Values estimated by a neural network

compound & symmetry & case & functional & remark & result \\
\hline
scandium molybdenum carbide Sc$_{5}$Mo$_{2}$C$_{7}$ & No. 65 & - & ML-r²SCAN & - & orientation-averaged linear expansion coefficient α(300 K) 6.4 ×10⁻⁶ K⁻¹ \\
4H-SiC(000$\bar{1}$) with a MnCu$_{2}$Al overlayer & - & - & ML-r2SCAN with HSE06 band edges & this method failed a lab check & n-type Schottky barrier height 1.82 eV \\
niobium beryllium boride Nb$_{4}$BeB$_{3}$ & No. 38 & (011)-oriented surface & ML-r²SCAN & - & surface energy per unit area 3.41 J/m² \\
I-42d ZnSiAs2(100) on Fd-3m Si(110), fit 3 & - & - & ML-r2SCAN+rVV10 with HSE06 band edges & - & VBO (ZnSiAs$_{2}$ relative to Si) -0.04 eV \\